Properties predicted by machine learning (not first-principles results):

With an ML model of a dielectric-dependent hybrid with spin–orbit coupling, we obtain for the junction between Y0.5Bi0.5Al0.75Sc0.25O3 and BaZr0.25Ti0.75O3, strained to BaSn0.75Ge0.25O3 (001) (remark: this method failed a lab check) a band offset VBM(Y0.5Bi0.5Al0.75Sc0.25O3) − VBM(BaZr0.25Ti0.75O3) of 0.69 eV.
Calculations on KNb0.5Sb0.5O3/SrGeO3 on Ca0.5Pb0.5HfO3(001) with an ML model of a dielectric-dependent hybrid with spin–orbit coupling (remark: this method failed a lab check) yield a band offset VBM(KNb0.5Sb0.5O3) − VBM(SrGeO3) of -0.47 eV.
Calculations on Sr0.5Pb0.5Zr0.75Hf0.25O3/CaHfO3 on PbHfO3(001) with an ML model of a dielectric-dependent hybrid with spin–orbit coupling (remark: this method failed a lab check) yield a band offset VBM(Sr0.5Pb0.5Zr0.75Hf0.25O3) − VBM(CaHfO3) of 1.15 eV.
With an ML model of a dielectric-dependent hybrid with spin–orbit coupling, we obtain for the junction between NaNbO3 and Ca0.5Pb0.5Hf0.25Ge0.75O3, strained to LaAlO3 (001) (remark: this method failed a lab check) a band offset VBM(NaNbO3) − VBM(Ca0.5Pb0.5Hf0.25Ge0.75O3) of -1.40 eV.